# Neural-network predictions (not simulated directly)

Task: estimate the ML-r²SCAN result for rhombohedral CoBO₃ (space group R3̄c, no. 167) (temperature: 300).
Answer: κ_L (avg., isotopically pure, 300 K, r2SCAN-BTE) 73 W/m-K

Task: estimate the ML-r2SCAN+rVV10 with HSE06 band edges result for the LaNi₂(100)/In₂S₃(001) interface (remark: this method failed a lab check).
Answer: Schottky barrier to the conduction band -0.11 eV